ML-DFT-r2SCAN gives La2Ag3Sn4In in P-4m2 a real part ε1 of the complex permittivity for 633 nm light of 1.
ML-DFT-r2SCAN gives disilicon carbide in P-3m1 a real part ε1 of the complex permittivity for 633 nm light of 11.
ML-DFT-r2SCAN predicts that IrAu₂In₄ in C2/m has a real part ε1 of the complex permittivity for 633 nm light of -5.
ML-DFT-r2SCAN predicts that O₅ZrRh₄ in P4/mmm has a real part ε1 of the complex permittivity for 633 nm light of 1.